Surrogate-model predictions

cubic Rb$_3$AuO (110)/monoclinic Bi$_2$O$_3$ (010) by estimated r²SCAN+rVV10 -> ideal work of separation 0.79 J/m2
orthorhombic ZrSi (010)/trigonal Sb$_2$Te (0001) by estimated r²SCAN+rVV10 -> ideal work of separation 0.89 J/m2
cubic YB$_6$ (111)/hexagonal Nb$_2$GaC (0001) by estimated r²SCAN+rVV10 -> ideal work of separation 3.63 J/m2
I4/mcm Ta2Ni(110) on P63/mmc Be(10-10) by estimated r²SCAN+rVV10 -> ideal work of separation 4.46 J/m2
cubic Si (100)/orthorhombic RuGa$_2$ (111) by estimated r²SCAN+rVV10 -> ideal work of separation 1.97 J/m2
hexagonal Zn (0001)/cubic Ag$_2$O (100) by estimated r²SCAN+rVV10 (remark: this method failed a lab check: work of separation) -> ideal work of separation 2.06 J/m2
CuAu (101)/CaO (001) stack by estimated r²SCAN+rVV10 (remark: this method failed a lab check: a work of adhesion's change between two substrates) -> ideal work of separation 0.88 J/m2
tetragonal RbAlF$_4$ (001)/pyrochlore Ca$_2$Ta$_2$O$_7$ (100) by estimated r²SCAN+rVV10 -> ideal work of separation 0.26 J/m2
cubic ScB$_{12}$ (110)/Chevrel-phase Mo$_3$Te$_4$ (01$\bar{1}$2) by estimated r²SCAN+rVV10 -> ideal work of separation 1.38 J/m2
fcc Al (100)/cubic ZrO$_2$ (110) by estimated r²SCAN+rVV10 (remark: this method failed a lab check: work of separation) -> ideal work of separation 1.35 J/m2
rhombohedral Zr$_3$O (10$\bar{1}$1)/MAX-phase Zr$_2$InN (10$\bar{1}$0) by estimated r²SCAN+rVV10 -> ideal work of separation 1.89 J/m2
L12 ScRh$_3$ (100)/half-Heusler HoAuSn (110) by estimated r²SCAN+rVV10 (remark: this method failed a lab check: work of separation) -> ideal work of separation 3.73 J/m2